Machine-learning estimates, not calculations

cubic MgPd(110) with a hexagonal Hf5Si3(10-10) overlayer | ML-predicted r2SCAN+rVV10 | work of separation (WoS) 3.22 J m⁻²